Machine-learning estimates for known or invented materials (not calculations).

At the ML-HSEsol level, KBiCl3 (space group Pnma) shows an estimated VBM–CBM gap of 1.55 eV. At the ML-GW (G0W0@r²SCAN) level, RaMnAsF (space group P4/nmm) shows an estimated VBM–CBM gap of 1.86 eV. According to ML-HSE06, Ag₆Te₁₀As₅I₁₃ (space group P2₁) has an estimated VBM–CBM gap of 1.30 eV. According to ML-HSE06, ThIrSb (space group F-43m) has an estimated VBM–CBM gap of 0.96 eV. According to ML-HSE06, CrFe₃Sb₄ (space group P-3m1) has an estimated VBM–CBM gap of 0.00 eV. At the ML-HSE06+D3 level, AuSn₂S (space group Pnc2) shows an estimated VBM–CBM gap of 0.00 eV. At the ML-DD-r²SCANH with r²SCAN's spin-orbit coupling level, Li₃AgAu₂Ga₆O₁₂ (space group P-31m) shows an estimated VBM–CBM gap of 2.68 eV. According to ML-HSE06 with spin-orbit coupling, TiAlIn₂Te₂RhSe₆ (space group P2₁) has an estimated VBM–CBM gap of 1.17 eV. At the ML-HSE06 level, Mg₃Bi₂O₇ (space group Cmc2₁) shows an estimated VBM–CBM gap of 0.27 eV. According to ML-HSE06, Sr₆Ca₃Lu₂Te₂₁ (space group C2/m) has an estimated VBM–CBM gap of 0.84 eV. According to ML-HSE06, Y₄RhTeSe₂ (space group P2/m) has an estimated VBM–CBM gap of 0.00 eV. At the ML-HSE06 level, RbHgScF₆ (space group P312) shows an estimated VBM–CBM gap of 5.40 eV. According to ML-DD-r²SCANH with spin-orbit coupling, BeAl₂GeN₄ (space group I-42m) has an estimated VBM–CBM gap of 5.54 eV. According to ML-HSE06, KSrPbTaO₆ (space group F-43m) has an estimated VBM–CBM gap of 3.57 eV. According to ML-HSE06, YHfF7 (space group P21) has an estimated VBM–CBM gap of 9.27 eV. At the ML-HSE06 level, Rb₃Li₆ReO₉ (space group Cm) shows an estimated VBM–CBM gap of 2.65 eV. At the ML model of an optimally tuned hybrid level, Cs₂(N₃)Br (space group P4/mbm) shows an estimated VBM–CBM gap of 7.02 eV. According to ML-HSE06, GdHIBr (space group P6₃mc) has an estimated VBM–CBM gap of 4.08 eV. According to ML-HSE06, ordered Rb₂AcCeTe₀.₅Se₃.₅ (space group P-1) has an estimated VBM–CBM gap of 3.01 eV. At the ML-HSE06 level, Cu(O₂)F₂ (space group Cc) shows an estimated VBM–CBM gap of 3.47 eV. At the ML-HSEsol level, Tl32Te31SeS16 (space group Cm) shows an estimated VBM–CBM gap of 0.78 eV. At the ML-HSE06 level, Ba₄MgHf₃O₁₁ (space group Pmmm) shows an estimated VBM–CBM gap of 4.83 eV. According to ML-HSE06, Cs(H₂Se)(SeH) (space group Cmc2₁) has an estimated VBM–CBM gap of 4.09 eV. According to ML-HSE06, ordered CsSr₀.₅Ca₀.₅F₃ (space group P2₁/c) has an estimated VBM–CBM gap of 8.65 eV.